ML-DFT (r2SCAN) predicts that a neutral Sn vacancy in LuIr3Sn2 (P6mm) (Sn-rich) has an E_form of 2.42 eV.
ML-DD-r²SCANH with spin-orbit coupling predicts that CsRbLa2Zn2Te6 (#164) has a predicted band-gap energy of 2.15 eV.
ML-DFT (r2SCAN) predicts that amorphous Sn40In30Zr30 oxide (remark: a learned potential made the glass) has a static dielectric constant ε0 of 17.2.
ML-DFT (r2SCAN) predicts that a Fe3RhAl4(103) slab (#139) has a work function φ of 4.35 eV.
ML-DFT (r2SCAN) predicts that ScGaSb2 (#194) has an electrical resistivity at 300 K of 41.9 μΩ-cm.
ML-r²SCAN+rVV10 predicts that Co(0001) on B-ended MgB2(0001) (aluminium diboride structure) (remark: this method failed a lab check) has a work of separation of 5.18 J/m2.
ML-r²SCAN+rVV10 gives the (010) surface plane of NaBiTi2O6 (bismuth sodium titanate) (#31) an E_vac − E_VBM of 6.57 eV.
ML-hybrid DFT (HSE06) gives BaSF (#129) a predicted band-gap energy of 2.88 eV.
ML-r²SCAN with HSE06's shift predicts that a-Nb0.44Ba0.32Y0.24OxNy (N/(N+O) = 0.45) (remark: a learned potential made the glass; this method failed a lab check) has a predicted Tauc band gap of 3.27 eV.
an ML model of the study of adsorption in HSE06+D4 (starting from r²SCAN's structures) predicts that a CsTi2SbO6(11-20) slab (#146) has a HSE06-D4 Ead of O of 1.85 eV.
ML-r²SCAN+rVV10 gives P213 CoSi(111) on Fd-3m LuRh2(110) (remark: this method failed a lab check) a work of separation of 4.44 J/m2.
ML-HSE06 with spin–orbit coupling gives the junction between ZnO and In0.375Al0.625N, pseudomorphic on GaN(10−10) (remark: this method failed a lab check) a band offset CBM(In0.375Al0.625N) − CBM(ZnO) of 0.00 eV.